Neural-network predictions for possibly hypothetical materials (not calculations)

We ran ML-r2SCAN+rVV10 on monoclinic MoSe₂Br₁₂ (space group C2/m) and found that its predicted energy band gap is 0.53 eV.
When non-crystalline Ge–Mg–B–O–N (29.7 at.% Ge, 9.2 at.% Mg, 1.2 at.% B, 38.9 at.% O and 21 at.% N) is calculated with ML-r2SCAN with HSE06's shift (remark: a learned potential made the glass; this method failed a lab check), the predicted Tauc bandgap Eg is 3.56 eV.
When Ge(110) contacted by VP is calculated with ML-r2SCAN, the interfacial energy is 1.54 J/m².
We ran ML-r2SCAN+rVV10 on orthorhombic Gd₄AsTe₂S (space group Imma) and found that its ħω_p is 2.86 eV.
We ran ML-r2SCAN on a dilute Nb dopant in Pd and found that its solution energy E_sol (elemental solute reference) is -2.61 eV.
When orthorhombic Ti₉BeSb₅C₄N (space group Immm) is calculated with ML-r2SCAN, quasi-harmonic to first order, the average linear CTE at 300 K (r2SCAN) is 9.1 ×10⁻⁶ K⁻¹.
When orthorhombic K₂Si₄O₉ (space group Ccc2) is calculated with ML-HSE06, the optical dielectric constant is 2.30.
When monoclinic Bi₅O₂NSe₄ (space group C2/m) (for T = 300 K) is calculated with ML-r2SCAN, the lattice thermal conductivity without isotope scattering is 1.07 W/(m K).
When monoclinic LiP₄ (space group P2₁/c) is calculated with ML-r2SCAN, the isotope-pure κph at T = 300 K, averaged over directions (BTE, r2SCAN) is 2.27 W/(m K).
We ran ML-r2SCAN+rVV10 on a film of tetragonal Cu₂CdGeSe₄(001) on hexagonal MoSe₂(0001), fit 2 (remark: this method failed a lab check) and found that its work of interfacial separation is 0.37 J/m².
When non-crystalline Y₂₃.₇Si₁₁.₅Ta₁.₈O₆₃ is calculated with ML-r2SCAN+rVV10 (remark: a learned potential made the glass), the Young's modulus E is 102 GPa.
We ran ML-r2SCAN on a-FeLaP (atomic ratio Fe:La:P = 86:2:12) (remark: a learned potential made the glass) and found that its volumetric mass density is 7.25 g/cm^3.
When amorphous Ta62Fe20Sc18 oxynitride with 50% N is calculated with ML-r2SCAN with HSE06's shift (remark: a learned potential made the glass; this method failed a lab check), the predicted Tauc bandgap Eg is 3.16 eV.
When Ru(0001) on Y2O3(110) (bixbyite structure) is calculated with ML-r2SCAN+rVV10 (remark: this method failed a lab check), the work of separation (WoS) is 1.46 J/m².
We ran ML-r2SCAN with HSE06's shift on non-crystalline La–Hf–Si–O–N (24.6 at.% La, 12.3 at.% Hf, 2.8 at.% Si, 47.1 at.% O and 13.3 at.% N) (remark: a learned potential made the glass; this method failed a lab check) and found that its predicted Tauc bandgap Eg is 3.65 eV.
We ran ML-HSE06 on LaYIrO6 (space group P-31c) and found that its predicted energy band gap is 1.98 eV.
We ran ML-r2SCAN+U+rVV10 on a (111)-oriented monoclinic CuCrO₄ surface (space group P2₁) and found that its surface energy γ is 0.51 J/m².
We ran ML-r2SCAN+U on orthorhombic Na₆Mn₃FeO₁₀ (space group Pmn2₁) (remark: without LO-TO splitting) and found that its highest phonon wavenumber at q = 0 (without LO–TO splitting) is 706 cm⁻¹.
We ran ML-HSE06, on the structure from r2SCAN+rVV10 on rhombohedral BiSbSe₃ (space group R3m) and found that its ε∞ (HSE06) is 18.9.
When tetragonal Sc₅Si₂Sb (space group I4/mcm) is calculated with ML-r2SCAN+rVV10, the ħω_p is 2.03 eV.
We ran ML-RPBE on a (100)-oriented cubic Sm₉Ta₅Cu₃GeC₃ surface (space group Pm-3m) and found that its Ead of N using RPBE is -2.41 eV.
We ran ML-RPBE on a (310)-oriented tetragonal Nb₅S₄ surface (space group I4/m) and found that its Ead of O using RPBE is -0.96 eV.
We ran ML-HSE06 + spin-orbit coupling on the Al₀.₃₇₅Ga₀.₆₂₅P₀.₄₃₇₅Sb₀.₅₆₂₅/InP heterojunction on a (001) InP substrate (remark: this method failed a lab check) and found that its ΔEc (InP relative to Al₀.₃₇₅Ga₀.₆₂₅P₀.₄₃₇₅Sb₀.₅₆₂₅) is -0.54 eV.
We ran ML-r2SCAN+U on monoclinic Ca₄VF₁₀ (space group C2/m) and found that its effective mass of holes is 27.0 m_e.
When tetragonal La₂LiTe₂ (space group P4/mbm) is calculated with ML-HSE06, the predicted energy band gap is 0.00 eV.
When non-crystalline Sr₁₉.₅Si₁₁.₂Ti₉.₂O₆₀.₂ is calculated with an ML model of a learned potential, the volumetric mass density is 3.89 g/cm^3.
We ran ML-r2SCAN on hexagonal Ta₆RhY₂ (space group P-62m) and found that its shear modulus of elasticity is 54 GPa.
We ran ML-HSE06 + spin-orbit coupling on the MgSeTe (6.25% Te)/AlGaAs (56.25% Al) heterojunction on a (110) GaAs substrate (remark: this method failed a lab check) and found that its ΔEv (MgSe₀.₉₃₇₅Te₀.₀₆₂₅ relative to Al₀.₅₆₂₅Ga₀.₄₃₇₅As) is -1.23 eV.
We ran ML-r2SCAN+rVV10 with HSE06 band edges on a gallium-on-germanium substitution in tetragonal MgGeSb₂ (space group I-42d) (growth conditions giving the lowest defect formation energy) (remark: further charges may be stable) and found that its midgap formation energy is 0.05 eV.
We ran ML-r2SCAN on Li2TaO3 (space group Pmc21) (at 300 K) and found that its lattice thermal conductivity without isotope scattering is 7.5 W/(m K).
When non-crystalline GeAsTeSe (atomic ratio Ge:As:Te:Se = 21:8:21:50) is calculated with ML-r2SCAN+D3 (remark: a learned potential made the glass), the predicted E_gap (excl. tail states) is 1.44 eV.
We ran ML-r2SCAN on Si dissolved in Co (hcp) at 500 K and found that its segregation free energy at grain boundaries (ΔF_seg) is -0.27 eV.